To the reader: each result here is what a machine-learned model estimates the named functional would give, not a calculation or measurement. Some random noise has been added.

Modelling an interface between Zr and Ge(111) containing one In atom in place of a host Ge atom (remark: an idealized interface) with estimated r2SCAN, one finds that the bulk-to-interface transfer energy (dopant energy at the best interface site minus that in the semiconductor) is about -0.60 eV.
Using estimated r2SCAN, we find that the interfacial segregation energy for one O atom in an interstitial position at the interface of SiGe3(001) with an overlayer of amorphous Y0.8Ta0.2O1.7 (remark: an idealized interface; a learned potential made the glass) is -0.50 eV.
Going by estimated r2SCAN, the interfacial segregation energy (energy at the preferred interface site, taking the semiconductor interior as zero) for As occupying one Si site at the interface that Si(111) forms with CuGa2 (remark: an idealized interface) should be about -0.9 eV.
The estimated r2SCAN functional places the interface segregation energy (lowest-energy interface site minus semiconductor bulk site) for interstitial Fe placed at the ScGa-on-SiGe(110) interface (remark: an idealized interface) at -2.2 eV.
The estimated r2SCAN interfacial dopant segregation energy for N substituting for Ge at the interface between Ir2Si (Co2Si type) and Ge(001) (remark: an idealized interface) is -0.9 eV.
For a system consisting of one Zn atom in an interstitial position at the interface between YGa2 and SiGe(001) (remark: an idealized interface), the estimated r2SCAN segregation energy (energy change on moving the dopant from inside the semiconductor to its most stable interface site) is -1.0 eV.
The table lists the estimated r2SCAN bulk-to-interface segregation energy for an extra Ag atom between lattice sites at the junction of Mg and SiGe(001) (remark: an idealized interface) as -2.3 eV.
The value we adopt for the estimated r2SCAN minimum segregation energy (interface minus semiconductor interior, at the most favourable site) of a single Mo interstitial at the Ge(111) face beneath a layer of La (remark: an idealized interface) is about -3.1 eV.
For the LaIr5/Si(111) heterointerface hosting interstitial Ta (remark: an idealized interface), the estimated r2SCAN minimum segregation energy (interface minus semiconductor interior, at the most favourable site) is about -2.6 eV.
The table lists the estimated r2SCAN best-site segregation energy for the S_i defect at the interface of Si(110) with an overlayer of SrSi (relaxed from COD 1538529) (remark: an idealized interface) as -3.5 eV.
For an extra Sc atom between lattice sites at the boundary between Si(001) and a film of Ca5Ge3 (remark: an idealized interface), the interfacial segregation energy at the estimated r2SCAN level of theory is -1.2 eV.
If estimated r2SCAN is used for substitutional As on the Si site at the buried interface of PtAl2-covered Si(110) (remark: an idealized interface), the resulting minimum segregation energy (interface minus semiconductor interior, at the most favourable site) is -0.97 eV.
Within the estimated r2SCAN approximation, the interface segregation energy for the amorphous TiZrO4/Ge(001) heterointerface hosting a single Ti interstitial (remark: an idealized interface; a learned potential made the glass) takes the value about -4.9 eV.
For the In-on-Si substitution at the boundary between SiGe(001) and a film of EuSi2 (remark: an idealized interface), we find the estimated r2SCAN segregation energy (negative when the best interface site is more stable than a site inside the semiconductor) to be -0.9 eV.
For the interface segregation energy (referenced to the dopant inside the semiconductor, negative if the best interface site attracts it) of P on a host lattice site placed at the K-on-Si(001) interface (remark: an idealized interface), estimated r2SCAN yields -1.1 eV.
For the interfacial segregation energy of Be at a site normally held by Si at the plane of contact between ScIr and Si(110) (remark: an idealized interface), estimated r2SCAN yields -1.2 eV.
Our estimated r2SCAN estimate of the interfacial dopant segregation energy for the As_Ge substitutional defect located at the Ge(001)/LaSi2 boundary (remark: an idealized interface) is -1.7 eV.
The minimum segregation energy (interface minus semiconductor interior, at the most favourable site) that estimated r2SCAN assigns to the As_Si substitutional defect at the interface of SiGe(110) with an overlayer of TiAl (remark: an idealized interface) is -1.1 eV.
